Estimates for ideal, clean interfaces

formula & method & remark & ideal work of separation [J/m2] \\
\hline
orthorhombic Mo2C (111) on a monoclinic InTaO4 (11-1) substrate & ML-estimated r²SCAN+rVV10 & this method failed a lab check: work of separation & 2.59 \\
orthorhombic NbB (010) on an orthorhombic Cs2S3 (110) substrate & ML-estimated r²SCAN+rVV10 & this method failed a lab check: work of separation & 1.51 \\
rhombohedral Ni3C (10-14) on a cubic Ir (110) substrate & ML-estimated r²SCAN+rVV10 & - & 5.41 \\
tetragonal RbAlF4 (001) on a HfO2 (001) [Pbca] substrate & ML-estimated r²SCAN+rVV10 & - & 0.28 \\
cubic ZnCr2O4 (111) on an orthorhombic OsSb2 (010) substrate & ML-estimated r²SCAN+rVV10 & - & 1.19 \\
cubic Au (100) on an orthorhombic Ba5Sb4 (100) substrate & ML-estimated r²SCAN+rVV10 & this method failed a lab check: work of separation & 1.88 \\
cubic YNiSb (110) on a tetragonal CuAlS2 (110) substrate & ML-estimated r²SCAN+rVV10 & - & 1.15 \\
cubic YPt2 (111) on a cubic PbTe (100) substrate & ML-estimated r²SCAN+rVV10 & this method failed a lab check: work of separation & 1.75 \\
R-3m Sb2Te3(0001) on P-421m BaSe3(101) & ML-estimated r²SCAN+rVV10 & - & 0.33 \\
orthorhombic Ag3PS4 (010) on an orthorhombic LiC (112) substrate & ML-estimated r²SCAN+rVV10 & - & 0.49 \\
cubic Co (100) on a hexagonal AuSn (10-10) substrate & ML-estimated r²SCAN+rVV10 & - & 2.49 \\
monoclinic TaAs2 (20-1) on a cubic PdCu3 (100) substrate & ML-estimated r²SCAN+rVV10 & - & 2.58 \\
cubic Pt (110) on an orthorhombic CaBr2 (010) substrate & ML-estimated r²SCAN+rVV10 & this method failed a lab check: work of separation & 0.92 \\
Pm-3m NbIr3(111) on R-3 CaSnO3(0001) & ML-estimated r²SCAN+rVV10 & this method failed a lab check: work of separation & 1.03 \\
cubic HoHg (100) on a cubic LiF (100) substrate & ML-estimated r²SCAN+rVV10 & this method failed a lab check: work of separation & 0.59 \\
hexagonal Tm (10-10) on a rhombohedral NaInS2 (10-14) substrate & ML-estimated r²SCAN+rVV10 & this method failed a lab check: work of separation & 2.1 \\
tetragonal Pd4Se (100) on a hexagonal LaCu2 (10-11) substrate & ML-estimated r²SCAN+rVV10 & - & 3.54 \\
cubic TmMg (100) on a tetragonal Na2HgO2 (001) substrate & ML-estimated r²SCAN+rVV10 & this method failed a lab check: work of separation & 1.96 \\
hexagonal Ni3N (11-21) on a trigonal Ta2N (10-10) substrate & ML-estimated r²SCAN+rVV10 & - & 4.11 \\
tetragonal BaSrTi2O6 (110) [perovskite (100)] on a TiO2 (112) [I4_1/amd] substrate & ML-estimated r²SCAN+rVV10 & - & 0.91 \\
Ca (111)/YSi (010) (CrB type) stack & ML-estimated r²SCAN+rVV10 & this method has passed no lab check, and failed one on pairs that react & 1.21 \\
orthorhombic CrB (111) on a cubic K2Te (110) substrate & ML-estimated r²SCAN+rVV10 & this method failed a lab check: work of separation & 0.81 \\
cubic LaMg2 (111) on an orthorhombic Pt2Ge3 (100) substrate & ML-estimated r²SCAN+rVV10 & - & 3.03 \\
hexagonal Tm (0001) on an orthorhombic YSi (111) substrate & ML-estimated r²SCAN+rVV10 & - & 2.31 \\
hexagonal LaCu2 (10-11) on a hexagonal Nb2GaC (0001) substrate & ML-estimated r²SCAN+rVV10 & - & 3.2 \\
P2/c ScNbO4(010) on Pnma CaH2(100) & ML-estimated r²SCAN+rVV10 & - & 1.32 \\
tetragonal Ti5Si4 (100) on a hexagonal Tl (10-11) substrate & ML-estimated r²SCAN+rVV10 & - & 1.8 \\
hexagonal Co (10-10) on an orthorhombic K2PtS2 (011) substrate & ML-estimated r²SCAN+rVV10 & this method failed a lab check: work of separation & 0.94 \\
Pm-3m TmAu(110) on Fm-3m Cu(100) & ML-estimated r²SCAN+rVV10 & - & 2.87 \\
Pm-3m RuAl(111) on Pmn21 TaIrTe4(001) & ML-estimated r²SCAN+rVV10 & - & 1.83 \\
cubic Pd (110) on a rhombohedral RbLaS2 (10-14) substrate & ML-estimated r²SCAN+rVV10 & this method failed a lab check: work of separation & 1.49 \\
tetragonal Ti5Se4 (110) on a cubic Au (111) substrate & ML-estimated r²SCAN+rVV10 & - & 1.32 \\